# Properties predicted by machine learning for real and hypothetical materials

[ML-r2SCAN with HSE06 band edges] interface between LaNi₃ and SiGe(110) (remark: this method failed a lab check): electron barrier = 0.66 eV
[ML-r2SCAN with HSE06 band edges] HfRu on InAlP2(110) (remark: this method failed a lab check): electron barrier = 0.97 eV
[ML-r2SCAN with HSE06 band edges] ScNi2Ga on GaN(000-1) (remark: this method failed a lab check): electron barrier = 0.38 eV
[ML-r2SCAN with HSE06 band edges] TaIr3 on BP(001) (remark: this method failed a lab check): electron barrier = 1.24 eV